two-layer AgF(SH) by ML-r2SCAN+rVV10 (remark: this method failed a lab check) -> separation energy per unit area 0.449 J/m2
In0.3125Ga0.6875Sb/In0.4375Al0.5625Sb on In0.125Al0.875Sb(001) by ML-HSE06+SOC (remark: this method failed a lab check) -> band offset CBM(In0.4375Al0.5625Sb) − CBM(In0.3125Ga0.6875Sb) 0.67 eV
Ga3AsP2 [P6_3mc, no. 186] by ML-r2SCAN -> electronic dielectric constant 9.9
Ba2CuO3 [Immm, no. 71], neutral Cu vacancy (VCu), Cu-rich chemical potentials by ML-r2SCAN -> formation energy E_f 1.42 eV
CaGa2SiO6 [P2_1/c, no. 14], (010) slab, from the bulk band edges by ML-r2SCAN -> ionization potential (IP) 7.68 eV
amorphous Si87Ca13 oxynitride with 70% N by ML-r2SCAN with HSE06's shift (remark: a learned potential made the glass; this method failed a lab check) -> estimated optical band gap Eg from the Tauc plot 4.82 eV
glassy Al0.63Si0.19Y0.18O1.6 by ML-r2SCAN+rVV10 (remark: a learned potential made the glass) -> modulus of elasticity 121 GPa
Mg2Ti3O8 [P6_3mc, no. 186], H interstitial (H_{i}), Δμ at the growth limit of lowest defect ΔHf by ML-r2SCAN with HSE06 band edges (remark: further charges may be stable) -> defect formation enthalpy with the Fermi energy at midgap -0.66 eV
Ni5Ga3 on InGaP2(001) by ML-r2SCAN -> interfacial energy γ 0.74 J/m2
Au(001) bonded to Sr2TiO4(001) by ML-r2SCAN+rVV10 (remark: this method failed a lab check) -> interface separation energy 0.91 J/m2
EuAuGe3 [Pma2, no. 28], (100) slab by ML-r2SCAN -> vacuum work function 4.04 eV
Cs4AuIBr2 [P2/m, no. 10] by ML-r2SCAN+rVV10 -> estimated bandgap energy 3.59 eV